Approximate values from a learned model for materials that may not exist (not first-principles results):

We ran ML-RPBE on Pd2GaAs(110) surface (space group Fm-3m) and found that its ΔE_ads(CO) at the RPBE level is -0.44 eV. When Bi2IrO6(010) surface (space group Pc) is calculated with ML-RPBE, the RPBE adsorption energy of C is 3.12 eV. We ran ML-r²SCAN on LaCo2Ge2(001) surface (space group I4/mmm) and found that its r²SCAN adsorption energy of S is -2.44 eV. When the (100) surface of Ga2Al7 (space group Immm) is calculated with an ML model of the study of adsorption in HSE06+D4 (starting from r2SCAN's structures), the E_ads of CO (HSE06+D4) is -0.58 eV. We ran an ML model of the study of adsorption in HSE06 (starting from r2SCAN+rVV10's structures) on Be7SiN6(0001) surface (space group P-3m1) and found that its oxygen adsorption energy calculated with the HSE06 hybrid functional is 1.86 eV. When Zr3Al2Mo2W3N10(001) surface (space group Pm) is calculated with ML-r²SCAN, the H2O adsorption energy using the regularized-restored SCAN (r²SCAN) functional is -1.18 eV. We ran ML-RPBE on YPd6ThS8(211) surface (space group Pm-3) and found that its ΔE_ads(OH) at the RPBE level is -0.60 eV. We ran ML-RPBE on the (11-1) surface of InCuO4 (space group P2/c) and found that its RPBE adsorption energy of Cl is 0.30 eV. We ran ML-r²SCAN on the (10-10) surface of Ti3S4 (space group P63/m) and found that its r²SCAN adsorption energy of H is -1.39 eV. We ran ML-RPBE on HfNb3C2(02-21) surface (space group P-3m1) and found that its RPBE adsorption energy of C is 0.38 eV. When LaHfFe2(001) surface (space group P2_1/m) is calculated with ML-RPBE, the RPBE adsorption energy of C is 1.93 eV. When the (101) surface of RbKLi2S2 (space group P4mm) is calculated with ML-RPBE, the RPBE adsorption energy of H is 1.18 eV. We ran an ML model of the study of adsorption in HSE06+D4 (starting from r2SCAN's structures) on TmBe4P2(211) surface (space group P4_2/mnm) and found that its HSE06-D4 E_ad of S is -2.54 eV. We ran ML-BEEF-vdW, on RPBE's structures on Ac2C3(401) surface (space group C2/m) and found that its BEEF-vdW nitrogen adsorption energy E_ads is -0.99 eV. We ran ML-BEEF-vdW, on RPBE's structures on VW3Mo6(10-2) surface (space group P2_1/m) and found that its BEEF-vdW adsorption energy of OH is -1.35 eV. When Au2Ba3(10-11) surface (space group P6_3/mmc) is calculated with ML-RPBE, the RPBE adsorption energy of H is -0.36 eV.